Estimated by a model fitted to DFT

Formula; Space group; System; Method; Remark; Result
molybdenite (MoS2); P63/mmc; lanthanum atom occupying a molybdenum site beside gallium substituting for molybdenum; ML-HSE06; shallow levels aren't counted; ε(-2/-3) − E_V 1.22 eV
cubic GaP; -; Ti occupying one Ga site directly beside Fe at an interstitial site; ML-HSE06; shallow levels aren't counted; transition level above valence band (+1/0) 1.23 eV